Estimates, from a fitted model

# ML-estimated enthalpy of formation [eV/atom]; ML-estimated shear modulus [GPa]
BO8P2Rb3 = -2.6 21
Zr6Sn2S2C2O17 = -2.7 36
Ga6Co7Tl16 = 0.04 28
Ca6Gd2Hf5S2O17 = -3.5 68
Er0.43Ca0.57TeO3 = -2.3 29
Au2S3 (Fdd2) = 0.03 13
orthorhombic LiZnCl3 (#62) = -1.7 11
Ir2Se4O11 = -0.8 23
Pt3Ni = -0.05 80
thallium tribromide = -0.58 5.7
Mn7GeS12 = -0.79 29
Li7Be3BH16 = -0.32 20
Ba5Gd2PCl13 = -2.7 15
CeW2 = 0.04 46
TiGe3 = -0.34 76
Ni5In2 = -0.14 52
cubic Ce4As3 (#220) = -1.4 36
Al2Pb = 0.10 20
Be2GeS4 = -0.9 38
CsC = -0.02 5.8
monoclinic Tl3SbSe3 (#14) = -0.35 6.5
Ta5Sb3 = -0.23 57
SrPd3S7O28 = -1.3 18
TiAg2GeS4 = -0.65 19
arsenic pentachloride = -0.59 4.4
MnSr12 = 0.02 5.7
Pr0.96Te0.7Se0.3 = -1.9 25
SrCe0.94Y0.06O2.975 = -3.5 57
Tb5Sb3 = -1.1 38
hexagonal Mg2Zr (#191) = -0.08 38
Tl3LaBr6 = -1.4 8
Y2Si3Sb6 = -0.42 26